Properties predicted by machine learning for known or invented materials.

When the a-Al₀.₈Ta₀.₂O₁.₇/3C-SiC insulator-semiconductor interface is calculated with ML-r2SCAN with hybrid band edges (remark: a learned potential made the glass; this method failed a lab check), the conduction-band offset (Al₀.₈Ta₀.₂O₁.₇ minus 3C-SiC) is 2.2 eV. We ran ML-HSE06 on the (112̄0) face of CsAs₄O₆(N₃) in P6/mmm (from the bulk band edges) and found that its IP is 5.7 eV. We ran ML-r2SCAN on Rb₂PdGa₂ in Fd3̄m and found that its predicted energy gap is 0.0 eV. When the Gaᵢ defect in Cs₆Rb₃TaGa₂₈Pt in I4̄m2 is calculated with ML-r2SCAN+rVV10 with HSE06 band edges (remark: further charges may be stable), the transition level ε(+/0) measured from the VBM is 0.6 eV. When Cd₅SiP₂O₁₂ in R3m is calculated with ML-r2SCAN, the conduction-band effective mass is 0.4 m_e. We ran ML-r2SCAN on a dilute Ti solute in Hf in P63/mmc and found that its heat of solution ΔH_sol from the pure element is 0.2 eV. When Ho₆V₉C₃N₁₀ in Immm is calculated with ML-r2SCAN, the room-temperature resistivity is 67 micro-ohm cm. When amorphous silicon yttrium lanthanum oxide (Y/(Si+Y+La) = 0.29, La/(Si+Y+La) = 0.25) is calculated with an ML model of a learned potential, the mass density (ρ) is 4.3 g/cm³.